Within ML-r2SCAN, Ba2Au3Ga4P [P-4m2] is found to have an ε2 at 0.75 eV excluding the intraband (Drude) term of 49.4.
SrLi5 [P6/mmm] was studied in ML-r2SCAN, where its ε2 at 0.75 eV excluding the intraband (Drude) term equals 19.7.
Within ML-r2SCAN, V8CuAu3 [P4/mmm] is found to have an ε2 at 0.75 eV excluding the intraband (Drude) term of 47.1.
Ag₁₈Al₆La₃P [No. 123] was studied in ML-r2SCAN, where its ε2 at 0.75 eV excluding the intraband (Drude) term equals 61.
Al14Fe8Ni15Ge11 [P-42m] was studied in ML-r2SCAN, where its ε2 at 0.75 eV excluding the intraband (Drude) term equals 34.8.
PtHf₄Ca₂As₃ [No. 115] was studied in ML-r2SCAN, where its ε2 at 0.75 eV excluding the intraband (Drude) term equals 26.0.
Within ML-r2SCAN, Au₂V₃Hf₂ [No. 12] is found to have an ε2 at 0.75 eV excluding the intraband (Drude) term of 42.9.
Within ML-r2SCAN, Ni12PtAu2 [P-1] is found to have an ε2 at 0.75 eV excluding the intraband (Drude) term of 50.0.
Pb₅HgLi₂ [No. 63] was studied in ML-r2SCAN, where its ε2 at 0.75 eV excluding the intraband (Drude) term equals 86.
Within ML-r2SCAN, Sr2CuIn7 [P-4m2] is found to have an ε2 at 0.75 eV excluding the intraband (Drude) term of 28.0.
Within ML-r2SCAN, Ca18IrRh2Au6 [P-62m] is found to have an ε2 at 0.75 eV excluding the intraband (Drude) term of 45.8.
In₈Zn₁₂V₁₅Al₅ [No. 216] was studied in ML-r2SCAN, where its ε2 at 0.75 eV excluding the intraband (Drude) term equals 35.7.
HgAgBa [No. 187] was studied in ML-r2SCAN, where its ε2 at 0.75 eV excluding the intraband (Drude) term equals 23.4.
Within ML-r2SCAN, ScY3Au8 [P3m1] is found to have an ε2 at 0.75 eV excluding the intraband (Drude) term of 54.
Within ML-r2SCAN, CaIrSr [No. 64] is found to have an ε2 at 0.75 eV excluding the intraband (Drude) term of 21.7.
Within ML-r2SCAN, SrRh4Mg6 [I-42m] is found to have an ε2 at 0.75 eV excluding the intraband (Drude) term of 47.0.
Within ML-r2SCAN, La6Ru2RhAu [R3] is found to have an ε2 at 0.75 eV excluding the intraband (Drude) term of 40.6.
Re₁₂V₁₅Al₇MnTi₈ [No. 38] was studied in ML-r2SCAN, where its ε2 at 0.75 eV excluding the intraband (Drude) term equals 48.6.
SrTiGe₂Rh₁₀ [No. 25] was studied in ML-r2SCAN, where its ε2 at 0.75 eV excluding the intraband (Drude) term equals 68.
Within ML-r2SCAN, Bi₃Cu₅Zn₃Ti [No. 155] is found to have an ε2 at 0.75 eV excluding the intraband (Drude) term of 46.7.
RhFeIrTi [No. 139] was studied in ML-r2SCAN, where its ε2 at 0.75 eV excluding the intraband (Drude) term equals 32.3.
La2Cu3PdIn2 [P3m1] was studied in ML-r2SCAN, where its ε2 at 0.75 eV excluding the intraband (Drude) term equals 43.5.
FeMnTaZrHf [No. 191] was studied in ML-r2SCAN, where its ε2 at 0.75 eV excluding the intraband (Drude) term equals 53.
Se2Ni3CoGe4 [P4mm] was studied in ML-r2SCAN, where its ε2 at 0.75 eV excluding the intraband (Drude) term equals 30.4.